Every entry in this file is a machine-learned estimate of what the listed functional would return, not a calculated or measured result. Some random noise has been added.

ML-predicted HSE06 | an interstitial Hf atom with the P_O substitutional defect as its nearest neighbour in Al2O3 (R-3c) | binding energy (energy released when two neutral defects form a neutral pair) | about 6.5 eV
The table lists the ML-predicted HSE06 defect-pair binding energy (all species neutral, positive for attraction) for B occupying one Ge site paired with Pd occupying one Ge site at nearest-neighbour distance in SiGe, ordered as zinc blende (the real alloy is random) as 0.1 eV.
Method: ML-predicted r2SCAN; property: work of separation after relaxation; structure: the TiN(001)/NiGe(210) (MnP structure) boundary decorated with 5.0 atoms/nm² of N (remark: not checked against measurements); value: about 1.25 J/m2.
ML-predicted HSE06 binding energy (neutral pair relative to its separate neutral parts, positive if bound) for an interstitial Ta atom as a nearest neighbour of substitutional Hf on the In site in InGaZnO4 (P2/m): -0.5 eV.
The ML-predicted HSE06 result for the incremental binding energy (separate cluster and interstitial minus the combined complex, all neutral) of an extra Ta atom between lattice sites attached to a complex of one vacancy and one Be on adjoining lattice sites in germanium is about 3.2 eV.
Q: What is the ML-predicted HSE06 pair binding energy (neutral charge states, negative if unbound) for a pair of adjacent defects in rutile GeO2 comprising an interstitial vanadium atom and one Ta atom in place of a host Ge atom? A: 0.05 eV.
